# Estimates from a network trained on simulations for known or invented materials

hexagonal AuCu3La6Zn2 (P-6m2) was studied in ML-r2SCAN, where its reflectance at 450 nm equals 55.5 %. tetragonal MgRu2Si2 (I4/mmm) was studied in ML-r2SCAN, where its reflectance at 450 nm equals 44.6 %. orthorhombic Cd3Pr2Sb4 (Pnma) was studied in ML-r2SCAN+rVV10, where its reflectance at 450 nm equals 53.3 %. Within ML-r2SCAN, hexagonal InMg2Pt (P63/mmc) is found to have a reflectance at 450 nm of 52.3 %. Within ML-r2SCAN, monoclinic S7Sc5 (C2/m) is found to have a reflectance at 450 nm of 27.8 %. orthorhombic AuGeO3 (Cmcm) was studied in ML-r2SCAN, where its reflectance at 450 nm equals 14.7 %. Within ML-r2SCAN, Sr3Ru4 (I4/mmm) is found to have a reflectance at 450 nm of 51.7 %. Within ML-r2SCAN, tetragonal AsBr2In3Rh4 (P-4m2) is found to have a reflectance at 450 nm of 43.4 %. tetragonal IrMn4Nb5 (P4/mmm) was studied in ML-r2SCAN, where its reflectance at 450 nm equals 60.3 %. monoclinic AsErLaSb (Pm) was studied in ML-r2SCAN+rVV10, where its reflectance at 450 nm equals 37.2 %. Within ML-r2SCAN, Zn2Au5Al (Pbam) is found to have a reflectance at 450 nm of 67.2 %. Within ML-r2SCAN, orthorhombic Hf4N2Pt (Cmcm) is found to have a reflectance at 450 nm of 42.0 %. Within ML-r2SCAN, Ti3Al3Co2Rh2 (I4/mmm) is found to have a reflectance at 450 nm of 51.4 %. tetragonal PdPt2SnZn12 (P4/mmm) was studied in ML-r2SCAN, where its reflectance at 450 nm equals 65.5 %. Within ML-r2SCAN, tetragonal NiPtSi2Sr (P4/nmm) is found to have a reflectance at 450 nm of 45.3 %. Within ML-r2SCAN, cubic InNiTiZn (F-43m) is found to have a reflectance at 450 nm of 46.7 %. Within ML-r2SCAN, CsAu3In4 (P4/mmm) is found to have a reflectance at 450 nm of 66.4 %. HfMg8RuAu (C2/m) was studied in ML-r2SCAN, where its reflectance at 450 nm equals 59.8 %. Within ML-r2SCAN, tetragonal AsGe3In4 (P4/mmm) is found to have a reflectance at 450 nm of 73.3 %. Within ML-r2SCAN, tetragonal La2Si2Sn (P4/mbm) is found to have a reflectance at 450 nm of 51.8 %. orthorhombic Al4Co3Ga4 (Immm) was studied in ML-r2SCAN, where its reflectance at 450 nm equals 51.5 %. Within ML-r2SCAN, tetragonal Ba5Hf4Ti6 (I4/mmm) is found to have a reflectance at 450 nm of 51.1 %. orthorhombic Bi11PdZr20 (Amm2) was studied in ML-r2SCAN, where its reflectance at 450 nm equals 44.4 %. hexagonal Al3Ga2Hg3 (P63/mmc) was studied in ML-r2SCAN, where its reflectance at 450 nm equals 82.6 %.